# Surrogate-model predictions

Q: What does ML-r2SCAN+rVV10 give for amorphous Ta45Zn29Sr26 oxide (remark: a learned potential made the glass)?
A: The density is 6.7 g/cm³.